Within ML-r2SCAN meta-GGA, C1 Ca2 I3 Li1 N2 (Fd3̄m) is found to have a maximum phonon frequency of 1910 1/cm.

C1 Ga1 N1 Si1 (P3m1) was studied in ML-r2SCAN meta-GGA, where its maximum phonon frequency equals 953 1/cm.

Within ML-r2SCAN+U, B1 In1 O5 V1 (P1̄) is found to have a maximum phonon frequency of 1317 1/cm.

Within ML-r2SCAN meta-GGA, Co5 Pd1 Se8 (F4̄3m) is found to have a maximum phonon frequency of 289 1/cm.

Al1 Fe1 Ga2 O9 Sr8 Te6 (C2/m) was studied in ML-r2SCAN meta-GGA, where its maximum phonon frequency equals 730 1/cm.

Within ML-r2SCAN+U, O4 Sb1 Ta1 (Pca2₁) is found to have a maximum phonon frequency of 915 1/cm.

Within ML-r2SCAN meta-GGA, Na4 O5 Te1 (P1̄) is found to have a maximum phonon frequency of 714 1/cm.

BaSm2O4 (Pnma) was studied in ML-r2SCAN meta-GGA, where its maximum phonon frequency equals 574 1/cm.

Within ML-r2SCAN meta-GGA, Ca1 Mg1 O1 S1 (Pca2₁) is found to have a maximum phonon frequency of 600 1/cm.

O7 Sc2 V2 (Fd3̄m) was studied in ML-r2SCAN+U, where its maximum phonon frequency equals 805 1/cm.

Within ML-r2SCAN meta-GGA, O6 Sr2 Ta1 Y1 (P2₁/c) is found to have a maximum phonon frequency of 792 1/cm.

FePaO4 (Pca21) was studied in ML-r2SCAN+U, where its maximum phonon frequency equals 745 1/cm.